# A fitted model's guesses for known or invented materials (not calculations)

1L BiOBr contacted by graphite by ML-r2SCAN+rVV10 → work per unit area to rigidly separate the interface 0.26 J/m2